# Neural-network predictions for possibly hypothetical materials

ML-DFT (r2SCAN) gives Ga6P8SiZn (P3m1) an incompressibility of 89 GPa.